We used a machine-learned model to estimate what the named method would give for every value below; these are not calculations or measurements. Some random noise has been added.

Estimated binding energy Eb (neutral defects, isolated defects minus complex) for a C–N defect pair (C_{Ga}–N_{Sb}) in gallium(III) antimonide (estimated HSE06): 0.7 eV.
The estimated HSE06 functional places the pair binding energy for a single iron atom replacing W and an adsorbed lithium atom on neighbouring sites in 1L-WSe2 (remark: all defects neutral) at 1.5 eV.
The value we adopt for the estimated HSE06 pair binding energy (energy of the isolated neutral defects minus that of the neutral pair) of the first-neighbour pair formed by an extra vanadium atom on the monolayer and chlorine on the Se sublattice in 1L-WSe2 is 2.52 eV.
The short answer is that the estimated HSE06 binding energy (energy released on pairing) for neutral pair from neutral constituents for Sc on In's site next to interstitial Cr in bixbyite In2O3 (Ia-3) is about 0.6 eV.
Turning to a nearest-neighbor V_{O}–O_{i} pair in zinc oxide (ZnO), the estimated HSE06 binding energy E_b (positive means attraction) for neutral pair from neutral constituents amounts to 5.35 eV.
Entry for a vacancy of O next to interstitial N in Cu2O (Pn-3m): estimated HSE06 binding energy Eb (neutral pair from neutral constituents, isolated defects minus complex) = 3.7 eV.
With the estimated HSE06 functional, the binding energy (positive if they attract) (between neutral defects) for a defect pair of Bi at the Ge position and a missing O atom in quartz-type germanium oxide works out to 3.9 eV.
Our estimated HSE06 estimate of the pair binding energy (neutral pair from neutral constituents, energy cost of separating the pair) for a vacancy of As next to Hf on Al's site in zinc-blende AlAs (F-43m) is 1.8 eV.
If estimated HSE06 is used for the Ti_Si-As_C associate in 4H-silicon carbide, the resulting binding energy E_b (neutral defects, > 0 is attractive) is about 0.7 eV.
The estimated HSE06 number for the binding energy (neutral pair from neutral constituents, positive if bound) of the Sn_Ga–Cr_i pair in beta-Ga2O3 (C2/m) is -0.6 eV.
The complex binding energy (neutral pair from neutral constituents, positive means attraction) for Sr on Si's site next to interstitial S in beta-Si3N4 (P63/m), according to estimated HSE06, is about 4.1 eV.
The estimated HSE06 complex binding energy for neutral pair from neutral constituents (energy cost of separating the pair) for a defect pair of an interstitial Na atom and a native Zn interstitial (Naᵢ–Znᵢ) in zinc-blende ZnS is 0.67 eV.
For the Sb_O–Ba_Sr pair in antiferrodistortive strontium titanium oxide, we find the estimated HSE06 E_b (neutral defects, > 0 is attractive) to be about -0.01 eV.
